crystal	space group	method	remark	result
Sn(SO₄)₂ (tin(IV) sulfate)	Pnma	ML-r²SCAN	-	electronic part of the relative permittivity at the r²SCAN level 2.70
Rb3RhO3	Cmcm	ML-r²SCAN	-	average electron effective mass 8.8 mₑ
interface between Ag (111) and C-terminated Ti₃AlC (111)	-	ML-r2SCAN+rVV10	this method failed a lab check	separation work 2.44 J/m²
2L-ZrS₄I	-	ML-r2SCAN+rVV10	this method failed a lab check	work of adhesion (W_ad) 0.253 J/m²